Estimated by a model fitted to DFT

film of AuSn4(010) [Ccce] on SiTe2(0001) [P-3m1]
functional: estimated r2SCAN+rVV10
work of separation: 0.5 J/m²